| Compound | Symmetry | System | Functional | Result |
|---|---|---|---|---|
| RhBaSi | No. 64 | (100) surface | ML-r2SCAN | electron work function 1.8 eV |
| CaSrBa4Sb2P2 | No. 143 | temperature: 300 K | ML-r2SCAN+rVV10 | lattice thermal conductivity without isotope scattering 0.8 W/m·K |
| W4ZrC5 | No. 166 | - | ML-r2SCAN | predicted E_g 0.0 eV |
| Sr5As3Se12F | No. 176 | vacancy-mediated F self-diffusion, ion charge: -1, path: the easiest | ML-HSE06 on a learned potential's paths | E_mig 1.1 eV |